Values estimated by a neural network for real and hypothetical materials.

Be2Mn3O8 (No. 166) by ML-r²SCAN => hole effective mass 3.2 m₀
RbK2NaMg6Sn2O12 (Cmcm) by ML-r²SCAN+rVV10 => hole effective mass 3.1 m₀
C13H18ClNO (P-1) by ML-r²SCAN+rVV10 => hole effective mass 10 m₀
Ca2PF (P63/mmc) by ML-r²SCAN => hole effective mass 1.1 m₀